Neural-network predictions (not simulated directly)

ML-r²SCAN gives NNi2Ta4 (Fd-3m) a largest gap in the vibrational density of states (VDOS) of 275 cm-1.